A fitted model's guesses for possibly hypothetical materials

Q: What does an ML model of a dielectric-dependent hybrid+SOC give for the interface of AgSbO₃ with K₀.₅Ag₀.₅TaO₃, (001) orientation, at the in-plane lattice constant of NdScO₃ (remark: this method failed a lab check)?
A: The conduction band step from the first layer to the second layer is 2.04 eV.

Q: What does ML-r2SCAN+rVV10 give for a-Al₃₅.₂Ba₃.₆Si₁.₆O₅₉.₆ (remark: a learned potential made the glass)?
A: The mass density is 3.37 g cm⁻³.

Task: estimate the ML-r2SCAN+rVV10 with HSE06 band edges result for interstitial I in Ac4Mg4Ge4ICl3 [P21] (remark: further charges may be stable).
Answer: (0/1+) thermodynamic transition level above the valence band edge 0.55 eV

Q: What does ML-HSE06 give for CdSe4O4·4H2O [C2/c]?
A: The predicted electronic band gap is 4.25 eV.